Surrogate-model predictions

diamond cubic Si in Fd-3m, chromium interstitial next to interstitial nickel | surrogate HSE06 | binding energy at E_F = the conduction band's bottom: 0.3 eV
monoclinic ZrO2, F at an O site beside Ag substituting for Zr | ML-estimated HSE06 | energy released by the reaction Ag_Zr(-1) + F_O(+1) → Ag_Zr–F_O(0): 0.77 eV
α-GaN, single Be interstitial and one Nb atom in place of a host Ga atom on neighbouring sites | ML-predicted HSE06 | binding energy for Nb_Ga(0) + Be_i(+2) + 2 e⁻ → Nb_Ga–Be_i(0): 0.81 eV
wurtzite AlN, In-on-Al substitution adjacent to an extra Li atom between lattice sites | ML-HSE06 | binding energy at E_F = the valence band's top: 0.08 eV
wurtzite ZnO, nearest-neighbour pair of one Ga atom in place of a host Zn atom and substitutional Hf on the Zn site | ML-HSE06 | binding energy of the neutral pair: -0.87 eV
β-Ga2O3, Sr at a site normally held by Ga directly beside Mg occupying one Ga site | estimated HSE06 | binding energy (positive if they attract) (Mg_Ga(-1) + Sr_Ga(0) → Mg_Ga–Sr_Ga(-1)): 0.25 eV
diamond-cubic Ge in Fd-3m, Y_Ge substitution next to a Mn interstitial | surrogate HSE06 | binding energy (Fermi level at the valence band's top): 0.94 eV
ZB GaAs, complex of a H_i interstitial and an extra, interstitial oxygen atom | surrogate HSE06 | binding energy evaluated at the valence band's top: 0.46 eV
zircon, ZrSiO4, Mo_Zr-Sc_Si pair | ML-estimated HSE06 | binding energy for all-neutral constituents: 3.49 eV
zinc-blende GaSb in F-43m, Br on Sb's site next to In on Ga's site | ML-predicted HSE06 | binding energy (positive if they attract) (Br_Sb(+2) + In_Ga(0) → Br_Sb–In_Ga(+2)): 0.2 eV
HfO2 in Pca21, Zr on Hf's site next to interstitial Na | surrogate HSE06 | reaction energy gain for Zr_Hf(-1) + Na_i(+1) → Zr_Hf–Na_i(0): 0.38 eV
2H-WSe2 in P63/mmc, C on the Se sublattice and substitutional Zn on the W site side by side | estimated HSE06 | binding energy (positive if they attract) (between neutral defects): 0.64 eV
4H-SiC, Mg on Si's site next to Si on C's site | ML-estimated HSE06 | stabilization energy of the pair in Mg_Si(+1) + Si_C(+1) → Mg_Si–Si_C(+2): 2.65 eV
α-quartz SiO2 in P3221, K_i interstitial beside the O vacancy | ML-estimated HSE06 | pair binding energy at total charge +1: 0.15 eV
rock-salt MgO, N_O-P_Mg complex | ML-predicted HSE06 | energy lowering upon pairing, N_O(0) + P_Mg(+3) → N_O–P_Mg(+3): 1.03 eV
hexagonal La2O3, single Li interstitial paired with an extra Cu atom between lattice sites at nearest-neighbour distance | ML-estimated HSE06 | binding energy (Fermi level at the conduction band's bottom): 0.24 eV
bulk hexagonal BN, Mg substituting for B as a nearest neighbour of one F atom in place of a host N atom | ML-estimated HSE06 | binding energy (positive if they attract) (F_N(0) + Mg_B(-1) → F_N–Mg_B(-1)): 2.71 eV
cubic diamond (C), Ag replacing a C atom paired with substitutional Zn on the C sublattice | ML-estimated HSE06 | binding energy at E_F = the conduction band's bottom: -1.35 eV
theta-Al2O3, Ga_Al-Sr_Al pair | estimated HSE06 | complex binding energy for total charge +2: 0.03 eV
zinc-blende InP in F-43m, La on In's site next to interstitial C | ML-predicted HSE06 | binding energy of the neutral pair: 0.4 eV
C-type Y2O3, Zn_Y-V_O pair | surrogate HSE06 | pair binding energy (Zn_Y(-1) + v_O(+1) → Zn_Y–v_O(0)): 1.02 eV
orthorhombic Si2N2O, complex of an empty N lattice site and the S_O substitutional defect at nearest-neighbour separation | ML-predicted HSE06 | defect-pair binding energy for S_O(+2) + v_N(+1) → S_O–v_N(+3): 0.31 eV
bixbyite In2O3, Se_O-F_i complex | surrogate HSE06 | pair binding energy at total charge +5: 2.09 eV
tetragonal GeO2, P occupying one O site next to an extra Co atom between lattice sites | estimated HSE06 | binding energy (positive if they attract) (P_O(-1) + Co_i(+2) → P_O–Co_i(+1)): 1.51 eV
HfZrO4 in Pc, single Ge atom replacing Zr and Zn on the Hf sublattice side by side, an ordered alloy | estimated HSE06 | energy lowering upon pairing, Ge_Zr(+1) + Zn_Hf(0) → Ge_Zr–Zn_Hf(+1): 0.67 eV
hafnon (HfSiO4), empty Hf lattice site and substitutional Cl on the O site on neighbouring sites | ML-predicted HSE06 | reaction energy gain for Cl_O(+1) + v_Hf(0) → Cl_O–v_Hf(+1): 2.72 eV
2H-MoS2 in P63/mmc, Mg on Mo's site next to Zn on Mo's site | estimated HSE06 | charge-conserving binding energy for Mg_Mo(-2) + Zn_Mo(-1) → Mg_Mo–Zn_Mo(-3): 0.25 eV
zinc-blende SiGe in F-43m, B-on-Ge substitution with one Fe atom in place of a host Ge atom as its nearest neighbour, an ordered alloy | estimated HSE06 | reaction energy gain for B_Ge(-1) + Fe_Ge(+1) → B_Ge–Fe_Ge(0): 0.28 eV
β-Si3N4, first-neighbour pair formed by B occupying one Si site and the C-on-Si substitution | ML-HSE06 | binding energy (positive if they attract) (between neutral defects): 0.92 eV